SnGaInZnAs2P2 (P1)
functional: ML-r2SCAN+rVV10
minimum lattice thermal conductivity: 0.70 W/(m K)

RuNiY2 (Fm-3m)
functional: ML-DFT (r2SCAN)
remark: probably metallic, and in good metals electrons carry most of the heat
minimum lattice thermal conductivity: 0.76 W/(m K)

BaTi5O11 (barium pentatitanate) (P2_1/c)
functional: ML-DFT (r2SCAN)
minimum lattice thermal conductivity: 1.6 W/(m K)

Sc2TiO5 (Cmcm)
functional: ML-DFT (r2SCAN)
minimum lattice thermal conductivity: 1.8 W/(m K)

In2CsSb2 (Immm)
functional: ML-r2SCAN+rVV10
remark: probably metallic, and in good metals electrons carry most of the heat
minimum lattice thermal conductivity: 0.29 W/(m K)

Ag3Fe12Cd2Al15Nd2 (P4/mmm)
functional: ML-DFT (r2SCAN)
remark: probably metallic, and in good metals electrons carry most of the heat
minimum lattice thermal conductivity: 1.1 W/(m K)

Ni2DyB2 (C2/c)
functional: ML-DFT (r2SCAN)
remark: probably metallic, and in good metals electrons carry most of the heat
minimum lattice thermal conductivity: 1.2 W/(m K)

Zn9Ni3Ag2F10 (P-43m)
functional: ML-DFT (r2SCAN)
remark: probably metallic, and in good metals electrons carry most of the heat
minimum lattice thermal conductivity: 0.8 W/(m K)

Gd3SbO7 (P4_2/mmc)
functional: ML-DFT (r2SCAN)
minimum lattice thermal conductivity: 1.2 W/(m K)

Ga2CaC2 (I4/mmm)
functional: ML-DFT (r2SCAN)
minimum lattice thermal conductivity: 1.4 W/(m K)

AuGdAs2 (Cmce)
functional: ML-DFT (r2SCAN)
remark: probably metallic, and in good metals electrons carry most of the heat
minimum lattice thermal conductivity: 0.59 W/(m K)

AgGaMnO6 (P-31c)
functional: ML-r2SCAN+U
minimum lattice thermal conductivity: 1.5 W/(m K)

La2TiO5 (Pnma)
functional: ML-DFT (r2SCAN)
minimum lattice thermal conductivity: 1.1 W/(m K)

AlGa2Au2 (P-3m1)
functional: ML-DFT (r2SCAN)
remark: probably metallic, and in good metals electrons carry most of the heat
minimum lattice thermal conductivity: 0.55 W/(m K)

PdCoLaGe2 (I-4m2)
functional: ML-DFT (r2SCAN)
remark: probably metallic, and in good metals electrons carry most of the heat
minimum lattice thermal conductivity: 0.81 W/(m K)

AuSn3Ir4Ba2 (P-4m2)
functional: ML-DFT (r2SCAN)
remark: probably metallic, and in good metals electrons carry most of the heat
minimum lattice thermal conductivity: 0.50 W/(m K)

MnPd6Si (P4/mmm)
functional: ML-DFT (r2SCAN)
remark: probably metallic, and in good metals electrons carry most of the heat
minimum lattice thermal conductivity: 0.9 W/(m K)

C10H4N2Se2 (P-1)
functional: ML-r2SCAN+rVV10
minimum lattice thermal conductivity: 0.64 W/(m K)

GaAuMg4 (P4/mmm)
functional: ML-DFT (r2SCAN)
remark: probably metallic, and in good metals electrons carry most of the heat
minimum lattice thermal conductivity: 0.61 W/(m K)

Al16Fe3V4 (P4/mmm)
functional: ML-DFT (r2SCAN)
remark: probably metallic, and in good metals electrons carry most of the heat
minimum lattice thermal conductivity: 1.6 W/(m K)

CaIn2Se4 (R32)
functional: ML-r2SCAN+rVV10
minimum lattice thermal conductivity: 0.38 W/(m K)

NiMnSrRh (P4mm)
functional: ML-DFT (r2SCAN)
remark: probably metallic, and in good metals electrons carry most of the heat
minimum lattice thermal conductivity: 0.69 W/(m K)

CaIr2Si2 (I4/mmm)
functional: ML-DFT (r2SCAN)
remark: probably metallic, and in good metals electrons carry most of the heat
minimum lattice thermal conductivity: 1.0 W/(m K)

NaCuHfS4 (Imma)
functional: ML-DFT (r2SCAN)
minimum lattice thermal conductivity: 0.61 W/(m K)